crystal	symmetry	method	distance to the next conduction band [eV]
Sb4SiS8	#216	ML-r²SCAN+rVV10	0.31
ordered Ga0.8Al0.2Sb	#160	ML-r²SCAN+rVV10	0.30
Ag2PbSi4O10	#14	ML-r²SCAN	0.23
LiGaBr3	#11	ML-r²SCAN+rVV10	0.17
C24H16Hf2N18	#2	ML-r²SCAN+rVV10	0.12
NaTlSrF6	#163	ML-r²SCAN	0.36
BaSrS2	R-3m	ML-r²SCAN+rVV10	2.58
CaGeSe2	#14	ML-r²SCAN+rVV10	0.13
Zr4Se4S4Br7Cl	#2	ML-r²SCAN+rVV10	0.14
SrYTe2F	#123	ML-r²SCAN+rVV10	0.82
C22H44N2O4	#2	ML-r²SCAN+rVV10	0.22
SrMo2O7	#15	ML-r²SCAN	0.01
Ra3Ta3In2Ag3Te12S3	#2	ML-r²SCAN+rVV10	0.09
GaSeF	#31	ML-r²SCAN+rVV10	0.77
Rb3IrCl6	#187	ML-r²SCAN+rVV10	0.07
Cs3KZn2Ge2	#6	ML-r²SCAN	0.31